Rough figures, taken from calculations and perturbed at random.

If you need the hole barrier for VRh on Ge(001) (remark: this method failed its lab check), approximate r²SCAN with HSE06 band edges gives 0.40 eV.
The approximate r²SCAN data give the migration barrier (in all three dimensions) for interstitial As (Asᵢ) diffusion in MgO (charge state +3) as about 1.7 eV.
The approximate r²SCAN+rVV10 with HSE06 band edges electron barrier for aluminum(111) deposited on palladium tetrafluoride (100) (remark: this method failed a lab check: a barrier's change between two metals on one substrate) is 1.4 eV.
Note on the Ge–Si complex (Ge_Al–Si_Al) in α-Al₂O₃ (R3̄c): binding energy (positive if they attract) (between neutral defects) with approximate HSE is about 3.34 eV.
For the C–N complex (C_Si–N_C) in 3C-SiC (F4̄3m), the binding energy (positive if they attract) (Fermi level at the conduction band's bottom) at the approximate HSE level of theory is about 0.58 eV.
Question: For beryllium oxide (101̄0) on a SrAgP(101̄0) substrate, what is the work of separation in approximate r²SCAN+rVV10? Answer: 0.22 J/m².
In this work, the hole barrier from the first layer into the second for a Si₀.₇₅Ge₀.₂₁₈₇₅Sn₀.₀₃₁₂₅/silicon heterostructure grown on Si(001) at the approximate HSE06 + spin-orbit coupling level is 0.3 eV.
For the Si₀.₅Ge₀.₅/amorphous Ti₀.₅₀(Si,Ge)0.50 interface (sample 9) with In in place of Si at site 1 of layer 3 (neighboring atoms: 2 Ge and 2 Si), the segregation energy from the bulk at the approximate r²SCAN (VASP, relaxed, spin orbit: False) level of theory is -0.72 eV.
Turning to argon(100) on a copper tungsten sulfide (001) substrate, the approximate r²SCAN+rVV10 with HSE06 band edges valence offset (film less substrate) amounts to about -4.39 eV.
Method: approximate HSE; property: binding energy (positive if they attract) (between neutral defects); structure: the Be–Si complex (Be_Ga–Si_Ga) in GaAs; value: 1.7 eV.
The approximate HSE number for the transition level below conduction band (+1/0) of the Ga–Zr complex (Ga_Al–Zr_Al) in AlN is 1.14 eV.
Here the electron barrier from the lower sheet into the upper for the Mo₀.₅W₀.₅Te₂/PtSeTe vdW heterojunction is given by approximate r²SCAN+rVV10 with HSE06 band edges as about -0.10 eV.
For the migration barrier (in all three dimensions) for interstitial Sn (Snᵢ) diffusion in GaSb (charge state +2), the approximate r²SCAN value is 1.5 eV.
Q: What is the approximate HSE binding energy (positive if they attract) (between neutral defects) for N on As's site next to Zn on Ga's site in zinc-blende GaAs (F-43m)? A: about 0.41 eV.
Question: For B substituting for Al or Ga at the AlN/GaN(0001) interface (0.71×10¹⁴ per cm²), what is the segregation energy (from the interior of GaN) in approximate r²SCAN? Answer: -0.01 eV.
